Machine-learning estimates, not calculations

We ran ML-estimated r2SCAN+rVV10 on NdSb (100) (Fm-3m) on an Y3Ge5 (001) (Fdd2) substrate and found that its interfacial work of separation is 1 J/m². We ran ML-estimated r2SCAN+rVV10 on Pa (101) (I4/mmm) on a HfO2 (010) (Pbca) substrate (remark: this method failed a lab check: work of separation) and found that its interfacial work of separation is 2.8 J/m². We ran ML-estimated r2SCAN+rVV10 on Ga (010) on a TaN (10−10) (tungsten carbide type) substrate (remark: this method has passed no lab check, and failed one on pairs that react) and found that its interfacial work of separation is 1.4 J/m². When R-3m Y2C(10-14) on Pnma Pd3B(001) is calculated with ML-estimated r2SCAN+rVV10, the interfacial work of separation is 3 J/m². We ran ML-estimated r2SCAN+rVV10 on Bi(0001) on C(110) (diamond structure) (remark: this method failed its lab check) and found that its interfacial work of separation is 2 J/m². When Hf5Si3 (10-11) (P63/mcm) on an YH2 (111) (Fm-3m) substrate is calculated with ML-estimated r2SCAN+rVV10, the interfacial work of separation is 1.9 J/m². When Fm-3m CoSi2(111) on P-3m1 Sc2C(0001) is calculated with ML-estimated r2SCAN+rVV10, the interfacial work of separation is 3.4 J/m². We ran ML-estimated r2SCAN+rVV10 on Li2S (110) (Fm-3m) on a BaSrTi2O6 (100) (I4mm) [perovskite (110)] substrate and found that its interfacial work of separation is 0.9 J/m². When Pnma SnSe(100) on Pca21 HfO2(210) is calculated with ML-estimated r2SCAN+rVV10, the interfacial work of separation is 0.7 J/m². When Hf2S (10-10) (P63/mmc) on a Co (111) (Fm-3m) substrate is calculated with ML-estimated r2SCAN+rVV10, the interfacial work of separation is 2.9 J/m². We ran ML-estimated r2SCAN+rVV10 on C2/m CuAl(10-1) on Pm-3m YbIn(110) and found that its interfacial work of separation is 2.1 J/m². We ran ML-estimated r2SCAN+rVV10 on Pb (111) on a δ-MoN-structured MoN (10−11) substrate (remark: this method has passed no lab check, and failed one on pairs that react) and found that its interfacial work of separation is 1.7 J/m². We ran ML-estimated r2SCAN+rVV10 on B13C2 (0001) (R-3m) on a Pt (100) (Fm-3m) substrate and found that its interfacial work of separation is 5 J/m². When Pm-3m YbIn(111) on Pnnm OsP2(010) is calculated with ML-estimated r2SCAN+rVV10 (remark: this method failed a lab check: work of separation), the interfacial work of separation is 2.3 J/m². We ran ML-estimated r2SCAN+rVV10 on I4/mmm Ba3In2O6(001) on Ibam SiSe2(110) and found that its interfacial work of separation is 0.2 J/m². We ran ML-estimated r2SCAN+rVV10 on LaAlO3 (11-20) (R-3c) on a ZnPtF6 (01-12) (R-3) substrate and found that its interfacial work of separation is 1.2 J/m². We ran ML-estimated r2SCAN+rVV10 on Pnma GeS(100) on Fm-3m LaN(100) and found that its interfacial work of separation is 0.9 J/m². We ran ML-estimated r2SCAN+rVV10 on P-3m1 HfSe2(0001) on I4/mmm Sr2ZnN2(001) and found that its interfacial work of separation is 0.6 J/m². When NbN (10-10) (P-6m2) on a ScAlN2 (110) (Pmc21) [wurtzite (10-10)] substrate is calculated with ML-estimated r2SCAN+rVV10 (remark: this method failed a lab check: work of separation), the interfacial work of separation is 1.6 J/m². When Im-3m W(111) on Fm-3m NaF(100) is calculated with ML-estimated r2SCAN+rVV10 (remark: this method failed a lab check: work of separation), the interfacial work of separation is 0.5 J/m². We ran ML-estimated r2SCAN+rVV10 on Pbam Y4C5(010) on P-3m1 TiSe2(0001) and found that its interfacial work of separation is 1.6 J/m². We ran ML-estimated r2SCAN+rVV10 on Yb (111) (Fm-3m) on a MgTe (10-10) (P63mc) substrate (remark: this method failed a lab check: work of separation) and found that its interfacial work of separation is 0.9 J/m². We ran ML-estimated r2SCAN+rVV10 on Fm-3m Ag(110) on I4/mmm Sr2TiO4(110) (remark: this method failed a lab check: work of separation) and found that its interfacial work of separation is 0.7 J/m². We ran ML-estimated r2SCAN+rVV10 on P4/mbm Nb3B2(100) on P63/mmc TiSe(10-10) and found that its interfacial work of separation is 2.2 J/m². When Ta3B2 (110) (P4/mbm) on a LaNi2 (111) (Fd-3m) substrate is calculated with ML-estimated r2SCAN+rVV10, the interfacial work of separation is 3.5 J/m². When SrHg (110) (Pm-3m) on a TiSe (10-10) (P63/mmc) substrate is calculated with ML-estimated r2SCAN+rVV10, the interfacial work of separation is 1 J/m². When W (111) (Pm-3n) on a Pt (111) (Fm-3m) substrate is calculated with ML-estimated r2SCAN+rVV10, the interfacial work of separation is 6.2 J/m². When Pm-3m YAg(100) on Cmc21 Rb2S3(010) is calculated with ML-estimated r2SCAN+rVV10 (remark: this method failed a lab check: work of separation), the interfacial work of separation is 3.3 J/m². When Pt6Si5 (001) (P21/m) on a ScVO4 (100) (I41/amd) substrate is calculated with ML-estimated r2SCAN+rVV10 (remark: this method failed a lab check: work of separation), the interfacial work of separation is 1.1 J/m². When NbAs2 (001) (C2/m) on a La (111) (Fm-3m) substrate is calculated with ML-estimated r2SCAN+rVV10, the interfacial work of separation is 3.7 J/m². We ran ML-estimated r2SCAN+rVV10 on Ru2B3 (10-12) (P63/mmc) on a PrCd (100) (Pm-3m) substrate and found that its interfacial work of separation is 3.6 J/m². We ran ML-estimated r2SCAN+rVV10 on LiTl (110) (Pm-3m) on a Fe (100) (Im-3m) substrate and found that its interfacial work of separation is 2.6 J/m².